Estimated by a model fitted to DFT

| formula | space group | case | method | result |
|---|---|---|---|---|
| Y2O3 | Ia-3 | Cl migration by the interstitial mechanism, bixbyite, charge +1 | ML-estimated r2SCAN | hopping barrier for long-range diffusion 1.66 eV |
| InP | - | Au atom at an interstitial site carrying total charge +1, zinc-blende | surrogate r2SCAN | migration barrier 0.7 eV |
| orthorhombic NiSi | - | Pd_Si-V_Si pair | ML-estimated r2SCAN | diffusion barrier 1.7 eV |
| GaP | - | Pd interstitial in the +2 charge state, zinc-blende | ML-r2SCAN | hopping barrier for long-range diffusion 0.75 eV |
| In2O3 | Ia-3 | N substituting O and migrating via a O vacancy [+3], bixbyite | ML-estimated r2SCAN | migration energy 1.45 eV |
| SiC | F-43m | interstitial Co diffusion, 3C, charge +2 | estimated r2SCAN | migration energy 2.39 eV |
| TaN | P-6m2 | Re_N + V_N complex, WC-type | surrogate r2SCAN | migration energy 4.58 eV |
| AlAs | F-43m | migration of interstitial Re, zinc-blende, charge +1 | estimated r2SCAN | migration barrier 1.49 eV |
| CdTe | F-43m | Ba_i^+2, zinc-blende | estimated r2SCAN | migration enthalpy 1.08 eV |
| ZrSiO4 | I41/amd | Ge interstitial in charge state +4, zircon-type | ML-predicted HSE06 | hopping barrier for long-range diffusion 1.16 eV |
| CaF2 | Fm-3m | vacancy-mediated sulfur diffusion, fluorite-type, on F's site, paired with a vacancy of F, charge 0 | ML-predicted r2SCAN | diffusion barrier 1.85 eV |
| WSe2 | - | interstitial Cu in charge state +1, bulk 2H | estimated r2SCAN | hopping barrier for long-range diffusion 0.74 eV |
| SrTiO3 | I4/mcm | interstitial fluorine diffusion, tetragonal, charge +1 | estimated r2SCAN | migration energy 1.7 eV |
| HfO2 | P21/c | Al atom at an interstitial site in the +1 charge state, monoclinic | ML-predicted r2SCAN | diffusion barrier 2.61 eV |
| Hf0.5Zr0.5O2 in hafnia's polar orthorhombic form, with Hf and Zr in alternate (001) planes | - | mobile interstitial Se with charge 0 | estimated HSE06 | diffusion barrier 0.91 eV |
| Ta | Im-3m | P migration by the vacancy mechanism, bcc, on Ta's site, paired with a vacancy of Ta | estimated r2SCAN | kinetic barrier to long-range diffusion 1.23 eV |
| zinc-blende BAs | - | interstitial Ba atom, q = +2 | ML-estimated r2SCAN | activation energy for migration 1.79 eV |
| ZrO2 | - | mobile interstitial B [+1], monoclinic | estimated r2SCAN | migration barrier 1.19 eV |
| GaAs | F-43m | Ga-site Fe with an adjacent Ga vacancy [-3], zinc-blende | ML-estimated HSE06 | migration barrier 2.04 eV |
| C | Fd-3m | +1 state of the interstitial Nb atom, diamond-cubic | ML-estimated r2SCAN | activation energy for migration 3.18 eV |
| rhombohedral LiTaO3 | - | Au(i) with charge +1 | ML-r2SCAN | migration energy 1.29 eV |
| Cu2O | Pn-3m | +1 state of the interstitial Pd atom, cuprite | ML-r2SCAN | migration barrier 0.59 eV |
| SnO | P4/nmm | +2 state of Mg_i, tetragonal | surrogate HSE06 | rate-limiting migration barrier 0.64 eV |
| La2O3 | P-3m1 | diffusing Br interstitials in the +1 charge state, hexagonal | estimated r2SCAN | migration enthalpy 1.11 eV |